Estimated by a model fitted to DFT

formula & functional & remark & work of separation [J/m²] \\
\hline
ZrSi2-type HfGe₂ (010)/tetragonal Zr₃Te (100) interface & ML-predicted r2SCAN+rVV10 & - & 2.7 \\
rock-salt LaBi (100)/monoclinic Ga₂Se₃ (010) interface & ML-predicted r2SCAN+rVV10 & this method failed a lab check: work of separation & 0.7 \\